| Crystal | Symmetry | System | Theory | Remark | Result |
|---|---|---|---|---|---|
| double-layer SnBr2 | - | - | ML-r2SCAN+rVV10 | this method failed a lab check | work of adhesion (Wad) 0.21 J/m² |
| Mg2GaAgAs4S10 (1 3 2) surface | Cmmm | - | ML-r2SCAN | - | ionization potential (IP) 5.3 eV |
| cupromolybdite (Cu3Mo2O9) | - | (1 0 1) slab, from the bulk band edges | ML-HSE06 | - | ionization potential (IP) 8.4 eV |
| LiSc3Se4 | P2/m | - | ML-r2SCAN | without LO-TO splitting | top zone-centre optical mode 299 cm-1 |
| Ca2ZnN2 | I4/mmm | - | ML-r2SCAN | - | average lattice thermal conductivity κL at 300 K without isotope scattering (Boltzmann transport equation, r2SCAN) 13 W m-1 K-1 |
| SnP3 on c-BN(110) | - | - | ML-r2SCAN with HSE06 band edges | this method failed a lab check | Schottky barrier height for electrons 2.7 eV |
| junction between In0.0625Al0.1875Ga0.75Sb and AlSb grown on GaSb(001) | - | - | ML-HSE06 + spin-orbit coupling | this method failed a lab check | valence band offset ΔEv (positive if lower in AlSb) 0.4 eV |
| potassium dodecafluoro-closo-dodecaborate (K2B12F12) | C2/c | - | ML-r2SCAN | - | εs 4.0 |
| TiSb contact to Si (110), with segregated Te | - | - | ML-r2SCAN with HSE06 band edges | this method failed a lab check | Schottky barrier height for electrons 0.2 eV |
| non-crystalline C0.57W0.43 (2.253 g/cc) | - | - | ML-r2SCAN+rVV10 | a learned potential made the glass | E-modulus 271 GPa |
| VCoSi contact to N-terminated diamond (111) | - | - | ML-r2SCAN | - | interfacial energy 5.1 J/m² |
| GaSCl (0 1 0) surface | Pnnm | - | ML-r2SCAN+rVV10 | - | ionization potential (IP) 7.9 eV |
| Ca3Au2O4 | C2/m | - | ML-r2SCAN | - | mean linear CTE at 300 K 10 ppm/K |
| bromine in aluminum at 700 K | - | - | ML-r2SCAN | - | free energy of grain boundary segregation -1.6 eV |
| VRh3 on 6H-SiC(0001) | - | - | ML-r2SCAN | - | interfacial energy 0.5 J/m² |
| La5RuIn | P4/mmm | - | ML-r2SCAN | - | plasma energy ħω_p 3.0 eV |
| rhombohedral CaCN2 (01-12)/cubic PbS (100) | - | - | ML-r2SCAN+rVV10 with HSE06 band edges | - | valence band offset ΔEv (positive if lower in PbS) -1.4 eV |
| Nb12CrCuP4 | I-4 | - | ML-r2SCAN | - | plasma energy ħω_p 1.9 eV |
| KCa7Si3O12F3 (0001) surface | P31c | - | ML-r2SCAN | - | γ_surf 0.8 J/m² |
| TiO(SO4) | P4/n | (001) surface, from the bulk band edges | ML-r2SCAN+U | - | ionization potential (IP) 9.2 eV |
| Rh6BSb2 | C2/m | - | ML-r2SCAN | - | K0 207 GPa |
| Bi2RuO6 | C2/m | (20-1) surface | ML-r2SCAN | - | vacuum work function 5.7 eV |
| ScWC2 (1 0 0) surface | I41/amd | - | ML-r2SCAN | - | γ_surf 1.3 J/m² |
| ScBiF6 | R-3 | vacant F site (Va_F) | ML-HSE06 | further charges may be stable | (+1/0) charge transition level above the VBM 4.6 eV |